{"compound": "La2FeTe4", "space_group": "P21", "system": "(101) surface", "method": "ML-r2SCAN+rVV10", "ionization potential [eV]": 4.77}
{"compound": "C3 Pb1 Ti4", "space_group": "No. 194", "method": "ML-r²SCAN", "shear elastic modulus [GPa]": 122}
{"compound": "Al5 Ba2 Ca3 Co5", "space_group": "No. 187", "method": "ML-r²SCAN", "incompressibility [GPa]": 40.8}
{"compound": "β-(Al0.25Ga0.75)2O3/β-Al0.5In0.5GaO3 heterostructure (substrate: β-Al0.5Ga1.5O3(001))", "method": "an ML model of a dielectric-dependent hybrid+SOC", "remark": "this method failed a lab check", "E_c(β-Al0.5In0.5GaO3) - E_c(β-Al0.5Ga1.5O3) [eV]": -0.48}